Machine-learning estimates, not calculations

Q: What does estimated r2SCAN+rVV10 give for the P6<sub>3</sub>/mmc magnesium(0001)/Cmcm nickel monoboride (111) interface?
A: The work of separation is 2.14 J/m².